Approximate values from a learned model for materials that may not exist (not first-principles results):

## β-Al₀.₇₅In₀.₅Ga₀.₇₅O₃–β-(In₀.₁₂₅Ga₀.₈₇₅)₂O₃ heterointerface on a (010) β-AlIn₀.₅Ga₀.₅O₃ substrate
an ML model of a dielectric-dependent hybrid + SOC results
remark: this method failed a lab check
electron barrier from the first layer into the second: -0.22 eV

## Sr₀.₅Pb₀.₅ZrO₃–SrHf₀.₇₅Zr₀.₂₅O₃ heterointerface on a (001) KNbO₃ substrate
an ML model of a dielectric-dependent hybrid + SOC results
remark: this method failed a lab check
electron barrier from the first layer into the second: 0.77 eV

## β-AlIn0.25Ga0.75O3/β-In0.5Ga1.5O3 on β-Al0.5Ga1.5O3(001)
an ML model of a dielectric-dependent hybrid + SOC results
remark: this method failed a lab check
electron barrier from the first layer into the second: -0.92 eV

## lanthanum gallate–BaSn₀.₂₅Ti₀.₇₅O₃ heterointerface on a (001) SrHfO₃ substrate
an ML model of a dielectric-dependent hybrid + SOC results
remark: this method failed a lab check
electron barrier from the first layer into the second: -1.78 eV

## BaHf0.5Ti0.5O3/Ba0.5Sr0.5ZrO3 on LaGa0.25Sc0.75O3(001)
an ML model of a dielectric-dependent hybrid + SOC results
remark: this method failed a lab check
electron barrier from the first layer into the second: 0.91 eV

## calcium stannate–Ba₀.₅Pb₀.₅TiO₃ heterointerface on a (001) LaSc₀.₅In₀.₅O₃ substrate
an ML model of a dielectric-dependent hybrid + SOC results
remark: this method failed a lab check
electron barrier from the first layer into the second: -0.43 eV

## lead hafnate–Sr₀.₅Pb₀.₅ZrO₃ heterointerface on a (001) SrSnO₃ substrate
an ML model of a dielectric-dependent hybrid + SOC results
remark: this method failed a lab check
electron barrier from the first layer into the second: 0.91 eV

## potassium tantalate–strontium hafnate heterointerface on a (001) BaZr₀.₇₅Sn₀.₂₅O₃ substrate
an ML model of a dielectric-dependent hybrid + SOC results
remark: this method failed a lab check
electron barrier from the first layer into the second: 2.36 eV

## β-AlGaO3/β-Al0.75Ga1.25O3 on β-Al1.25In0.25Ga0.5O3(001)
an ML model of a dielectric-dependent hybrid + SOC results
remark: this method failed a lab check
electron barrier from the first layer into the second: -0.29 eV

## Ba0.5Sr0.5HfO3/LaGaO3 on SrTiO3(001)
an ML model of a dielectric-dependent hybrid + SOC results
remark: this method failed a lab check
electron barrier from the first layer into the second: 0.08 eV

## strontium hafnate–calcium titanate heterointerface on a (001) SrZrO₃ substrate
an ML model of a dielectric-dependent hybrid + SOC results
remark: this method failed a lab check
electron barrier from the first layer into the second: -2.21 eV

## β-Al₁.₂₅In₀.₂₅Ga₀.₅O₃–β-(Al₀.₁₂₅Ga₀.₈₇₅)₂O₃ heterointerface on a (2̄01) β-Al₀.₅Ga₁.₅O₃ substrate
an ML model of a dielectric-dependent hybrid + SOC results
remark: this method failed a lab check
electron barrier from the first layer into the second: -0.58 eV

## β-(Al₀.₃₇₅Ga₀.₆₂₅)₂O₃–β-Al₀.₇₅In₀.₂₅GaO₃ heterointerface on a (010) β-Al₀.₂₅In₀.₅Ga₁.₂₅O₃ substrate
an ML model of a dielectric-dependent hybrid + SOC results
remark: this method failed a lab check
electron barrier from the first layer into the second: -0.18 eV

## strontium stannate–BaSn₀.₅Ti₀.₅O₃ heterointerface on a (001) SrTiO₃ substrate
an ML model of a dielectric-dependent hybrid + SOC results
remark: this method failed a lab check
electron barrier from the first layer into the second: 0.84 eV

## potassium tantalate–SrZr₀.₅Ti₀.₅O₃ heterointerface on a (001) SrTiO₃ substrate
an ML model of a dielectric-dependent hybrid + SOC results
remark: this method failed a lab check
electron barrier from the first layer into the second: 0.86 eV

## PbZr₀.₂₅Ti₀.₇₅O₃–barium zirconate heterointerface on a (001) KNbO₃ substrate
an ML model of a dielectric-dependent hybrid + SOC results
remark: this method failed a lab check
electron barrier from the first layer into the second: 1.56 eV